Surrogate-model predictions

At the ML-predicted r2SCAN+rVV10 level, a Be (10-11)/Co2MnGe (100) stack shows an ideal work of separation of 4.43 J m-2. At the ML-predicted r2SCAN+rVV10 level, a HfTe3 (001)/GaSe (0001) [P63/mmc] stack (remark: this method failed a lab check: work of separation) shows an ideal work of separation of 0.25 J m-2.